Estimates, from a fitted model

For each compound: ML-estimated coefficient of thermal conductivity [W m⁻¹ K⁻¹]; ML-estimated enthalpy of formation ΔH_f [eV/atom]; ML-estimated hardness [GPa]; ML-estimated shear modulus [GPa]; ML-estimated bulk modulus [GPa]
Ca₂Sc₂CO₇ 3.39 -3.26 5.7 48.2 116
Ba₃AlCdGeP₅ 1.38 -0.89 4.83 28.9 50.0
MnAsSe₃ 3.41 -0.42 1.48 17.8 32.6
ZnO₀.₉₉S₀.₀₁ 30.1 -1.82 4.36 44.5 140
MgTiN₂Yb₀.₀₁₆Lu₀.₀₀₄O₀.₀₃ 7.3 -1.52 11.5 111 173
NaNdGeO₄ 2.59 -2.75 5.5 41.1 93
Al₂Fe 9.2 -0.30 6.7 89 134
MgSnO₃ 11.5 -2.44 8.0 87 163
SrS₃ 1.80 -1.27 2.34 24.5 41.6
Tl₅Nb₂O₄Br₉ 0.380 -1.33 0.90 8.8 18.2
Ba(HS)₂ 2.27 -1.14 1.08 10.4 21.1
Ca₂AuNbO₆ 1.94 -2.51 7.0 64 141
Sr₃Al₆O₁₁F₂ [P2₁] 2.83 -3.55 8.8 59 109
Na3BiS3 0.91 -0.98 1.07 14.9 25.7
RbBeSb 5.7 -0.31 2.75 21.5 29.7
HfInGe [F4̄3m] 14.9 -0.50 4.03 55 103